Estimates, from a fitted model

For each compound: ML-estimated refractive index n; ML-estimated incompressibility [GPa]; ML-estimated band gap [electronvolts]; ML-estimated Debye temperature Θ_D [K]
CsPdBr3 = 2.07 13.0 1.85 120
barium calcium iron fluoride BaCaFeF7 [No. 15] = 1.50 54 3.93 337
NaLuSi2O6 = 1.67 101 7.21 510
K2Ca1.2Sr2.8Si8O21 = 1.59 74 6.80 491
tantalum lead oxide Ta2PbO6 [No. 162] = 2.34 138 3.42 340
magnesium cadmium selenide MgCd2Se3 = 2.33 51 2.53 198
SrZrB2O6 = 1.79 105 5.84 493
Li2Ge2S5 = 2.19 28.7 3.28 295